crystal; symmetry; functional; reflectance (450 nm) [%]
Nb₂CoMn₃; #166; ML-DFT (r2SCAN); 56.5
TaNb4C5; R-3m; ML-DFT (r2SCAN); 32.3